ML estimates for known or invented materials (not calculations).

When a-(Ga<sub>2</sub>O<sub>3</sub>)<sub>0.325</sub>(MgO)<sub>0.517</sub>(SrO)<sub>0.159</sub> is calculated with an ML model of a learned potential, the volumetric mass density is 3.85 g/cm³.

When potassium dimolybdate (K<sub>2</sub>Mo<sub>2</sub>O<sub>7</sub>) [P2<sub>1</sub>/c] is calculated with ML-DFT-r2SCAN, the optical dielectric constant is 3.41.

We ran ML-r2SCAN with hybrid band edges on a-B<sub>0.9</sub>Al<sub>0.1</sub>O<sub>1.5</sub> deposited on single-layer WSe<sub>2</sub> (remark: a learned potential made the glass; this method failed a lab check) and found that its electron barrier height is 2.70 eV.

We ran ML-DFT-HSE06 on Dy2HfO5 [C2/c] (remark: without LO-TO splitting) and found that its highest Γ-point phonon frequency is 761 1/cm.

When SrCaTm<sub>4</sub>O<sub>8</sub> [Pmc2<sub>1</sub>] is calculated with ML-PBE0, the optical dielectric constant is 3.64.

We ran ML-DFT-r2SCAN on AgBiN<sub>2</sub>O<sub>7</sub> [P2<sub>1</sub>/c] and found that its estimated band gap is 3.03 eV.

When the Sr<sub>0.5</sub>Ca<sub>0.5</sub>TiO<sub>3</sub>/LaAlO<sub>3</sub> interface on KTaO<sub>3</sub>(001) is calculated with an ML model of a dielectric-dependent hybrid + SOC (remark: this method failed a lab check), the valence band lineup (Sr<sub>0.5</sub>Ca<sub>0.5</sub>TiO<sub>3</sub> measured from LaAlO<sub>3</sub>) is 0.13 eV.

We ran ML-r2SCAN+rVV10 on Am<sub>2</sub>Ni<sub>2</sub>S [C2/c] and found that its formation energy is -0.87 eV/atom.

When the InAsP (P content 56.25%)/CdSe interface on InP(001) is calculated with ML-HSE06 + SOC (remark: this method failed a lab check), the conduction band lineup (CdSe measured from InAs<sub>0.4375</sub>P<sub>0.5625</sub>) is -0.12 eV.

When the SrSnO<sub>3</sub>/SrZr<sub>0.5</sub>Sn<sub>0.5</sub>O<sub>3</sub> interface on YLuO<sub>3</sub>(001) is calculated with an ML model of a dielectric-dependent hybrid + SOC (remark: this method failed a lab check), the valence band lineup (SrSnO<sub>3</sub> measured from SrZr<sub>0.5</sub>Sn<sub>0.5</sub>O<sub>3</sub>) is 0.02 eV.

When Na<sub>2</sub>AgZrF<sub>8</sub> [Cmmm] is calculated with ML-DFT-r2SCAN, the average electron effective mass is 18.1 m_0.

When the (100) face of Ag<sub>2</sub>NiSnO<sub>4</sub> [P2/m] is calculated with an ML model of the study of adsorption in HSE06+D4 (starting from r2SCAN+rVV10's structures), the adsorption energy E<sub>ads</sub> of CO calculated using HSE06 with the D4 dispersion correction is -0.56 eV.

We ran ML-r2SCAN+rVV10 with HSE06 band edges on rhombohedral Sb<sub>2</sub>Te<sub>3</sub>(0001) covered by rhombohedral double perovskite Ba<sub>2</sub>BiSbO<sub>6</sub>(11-20) and found that its valence band lineup (Ba<sub>2</sub>BiSbO<sub>6</sub> measured from Sb<sub>2</sub>Te<sub>3</sub>) is -1.05 eV.

We ran ML-DFT-r2SCAN on a-Zr<sub>25</sub>Ta<sub>17</sub>Si<sub>58</sub> (at.%) (remark: a learned potential made the glass) and found that its volumetric mass density is 7.02 g/cm³.

We ran ML-DFT-r2SCAN on HfCd<sub>8</sub>Sn<sub>3</sub>Ge<sub>4</sub>P<sub>16</sub> [I-4] (at 300 kelvin) and found that its lattice thermal conductivity without isotope scattering is 9.6 W m-1 K-1.

We ran ML-r2SCAN+rVV10 on a rhombohedral CdCl<sub>2</sub>(0001)/trigonal CaIr<sub>2</sub>P<sub>2</sub>(0001) stack (remark: this method failed a lab check) and found that its interface separation energy is 0.41 J m⁻².